{"compound": "interface between crystalline NbTa and ZrO2", "method": "ML-r²SCAN", "remark": "a learned potential made the glass; this method failed a lab check", "effective work function [eV]": 3.63}
{"compound": "amorphous Si80P14Sr6 oxide", "method": "ML-r²SCAN+rVV10", "remark": "a learned potential made the glass", "E_form [eV/atom]": -2.89}
{"compound": "cubic ordered Mg0.25Cd0.75S", "space_group": "P-43m", "system": "Cd_S defect", "method": "ML-r²SCAN with HSE06 band edges", "remark": "further charges may be stable", "charge-state transition level (+/0) referenced to the VBM [eV]": 2.11}
{"compound": "triclinic K2Rb6Ir2O9", "space_group": "P-1", "method": "ML-HSE06", "estimated band gap [eV]": 1.56}
{"compound": "monoclinic In4B(P2S6)2 (041) surface", "space_group": "Cc", "system": "from the bulk band edges", "method": "ML-r²SCAN+rVV10", "ionization potential [eV]": 5.67}
{"compound": "orthorhombic CuZnIn2", "space_group": "Amm2", "method": "ML-r²SCAN", "ħω_p [eV]": 8.40}
{"compound": "cubic Li3FeO4", "space_group": "I-43m", "method": "ML-r²SCAN+U", "estimated band gap [eV]": 1.64}
{"compound": "trigonal GaPbTe3", "space_group": "P-31m", "method": "ML-r²SCAN+rVV10", "estimated band gap [eV]": 0.00}
{"compound": "triclinic ordered K0.5Na0.5MgHF2", "space_group": "P-1", "method": "ML-r²SCAN+rVV10", "estimated band gap [eV]": 5.71}
{"compound": "Y3Fe2Sb3Pb2O17", "space_group": "P31c", "method": "ML-r²SCAN", "enthalpy of formation [eV/atom]": -2.25}
{"compound": "orthorhombic LaIrSi (100) surface", "space_group": "Pnma", "method": "ML-LDA", "work function [eV]": 2.48}
{"compound": "film of SiC(110) (F-43m) on AlN(10-10)", "method": "ML-r²SCAN+rVV10 with HSE06 band edges", "valence band offset (SiC relative to AlN) [eV]": 1.53}
{"compound": "Sb0.26Te0.36Se0.38 glass", "method": "ML-r²SCAN+rVV10", "remark": "a learned potential made the glass", "E_form [eV/atom]": -0.05}
{"compound": "Al(110)/BaZnOS(011) contact, coincidence cell 3", "method": "ML-r²SCAN+rVV10 with HSE06 band edges", "remark": "this method failed a lab check", "Schottky barrier to the conduction band [eV]": 1.07}
{"compound": "hexagonal SrCdS2 (0001) surface", "space_group": "P63mc", "method": "ML-RPBE", "hydrogen adsorption energy calculated with the RPBE functional [eV]": 1.12}
{"compound": "tetragonal YNbO4", "space_group": "I41/a", "system": "Cl_O defect", "method": "ML-r²SCAN with HSE06 band edges", "remark": "further charges may be stable", "charge-state transition level (+/0) referenced to the VBM [eV]": 3.93}